crystal & symmetry & system & method & median velocity of the phonons responsible for heat conduction [km s⁻¹] \\
\hline
BeSiAsN & P212121 & at 300 K & ML-DFT (r2SCAN) & 4.3 \\
TiGeO4 & P21/c & at 300 K & ML-DFT (r2SCAN) & 4.2 \\
Mg$_{2}$ZnIn$_{4}$O$_{9}$ & No. 14 & temp. 300 K & ML-DFT (r2SCAN) & 3.2 \\
SrMg3Al4Se8O2 & P1 & at 300 K & ML-r²SCAN+rVV10 & 1.9 \\
Sr$_{6}$HoSc(BO$_{3}$)$_{6}$ & No. 148 & temp. 300 K & ML-DFT (r2SCAN) & 2.8 \\
BaSiSe$_{3}$ & No. 64 & temp. 300 K & ML-r²SCAN+rVV10 & 1.6 \\
Ca$_{2}$FeO$_{3}$ & No. 9 & temp. 300 K & ML-r²SCAN+U & 3.4 \\
Na$_{4}$Be$_{3}$Cd$_{2}$Si$_{4}$O$_{15}$ & No. 43 & temp. 300 K & ML-DFT (r2SCAN) & 2.9 \\
TeSnF$_{6}$ & No. 12 & temp. 300 K & ML-r²SCAN+rVV10 & 2.0 \\
La$_{2}$Be$_{2}$GeO$_{7}$ & No. 113 & temp. 300 K & ML-DFT (r2SCAN) & 3.4 \\
ordered BaTe$_{0.5}$Se$_{0.5}$ & No. 26 & temp. 300 K & ML-r²SCAN+rVV10 & 1.5 \\
NaCaMgAlS$_{4}$ & No. 7 & temp. 300 K & ML-r²SCAN+rVV10 & 2.7 \\
KFe3(SeO3)2F6 & P-3m1 & at 300 K & ML-r²SCAN+U & 2.3 \\
SrCo$_{2}$(PO$_{4}$)$_{2}$ & No. 148 & temp. 300 K & ML-r²SCAN+U & 2.5 \\
BaMoN$_{3}$ & No. 1 & temp. 300 K & ML-DFT (r2SCAN) & 2.6 \\